Machine-learning estimates, not calculations

We ran surrogate r2SCAN+rVV10 on calcium dialuminate (100)/lead sesquioxide (10-1) and found that its interface separation energy is 1.38 J m-2.
We ran surrogate r2SCAN+rVV10 on germanium selenide (100)/K₂PtS₂(001) and found that its interface separation energy is 0.34 J m-2.
We ran surrogate r2SCAN+rVV10 on nickel(110)/zinc oxide (10-10) (remark: this method failed a lab check: work of separation) and found that its interface separation energy is 1.88 J m-2.
We ran surrogate r2SCAN+rVV10 on germanium nitride (10-10)/ScAlN₂(010) [wurtzite (10-10)] and found that its interface separation energy is 2.92 J m-2.
When AlB2-type yttrium disilicide (11-20)/magnesium(0001) is calculated with surrogate r2SCAN+rVV10, the interface separation energy is 1.26 J m-2.
We ran surrogate r2SCAN+rVV10 on the CuZn(110)/thorium dioxide (111) interface (remark: this method failed a lab check: a work of adhesion's change between two substrates) and found that its work of interfacial separation per unit area is 0.76 J m-2.
When Cmcm SrSn(111) on I4/mmm WSi2(101) is calculated with surrogate r2SCAN+rVV10, the interface separation energy is 1.53 J m-2.
We ran surrogate r2SCAN+rVV10 on zinc(0001)/TbHg(110) and found that its interface separation energy is 1.77 J m-2.